| Compound | Space group | Case | Theory | Median MFP of heat-carrying phonons [nm] |
|---|---|---|---|---|
| WNiSr2O6 | P21/c | at 300 K | ML-r²SCAN | 12.2 |